These calculated values have been blurred a little, so none is exact.

Property: valence band offset E_v(Si0.75Ge0.25) − E_v(Si0.59375Ge0.40625); system: the Si0.75Ge0.25–Si0.59375Ge0.40625 heterointerface on Si(001); approximate HSE06 + SOC value: -0.14 eV.
The formation energy of a vacancy that approximate r2SCAN meta-GGA assigns to migration of the Zr_Ru–V_Ru pair in ruthenium (Ru) is 2.5 eV.
At the approximate r2SCAN meta-GGA level, the Gibbs free energy of grain boundary segregation for Ni in Ta at 700 K is -1.44 eV.
At the approximate HSE06 hybrid DFT level, the pair binding energy (positive = bound) for neutral pair from neutral constituents for aluminum at the gallium position complexed with lithium at the gallium position (AlGa–LiGa) in monoclinic gallium oxide is about 0.04 eV.
The short answer is that the approximate HSE06 hybrid DFT pair binding energy (positive = bound) for n-type limit, E_F = E_c for hafnium at the yttrium position complexed with silicon at the yttrium position (HfY–SiY) in cubic yttrium oxide (Ia-3) (remark: some electrons of Si_Y(-2) may be the host's own) is 0.1 eV.
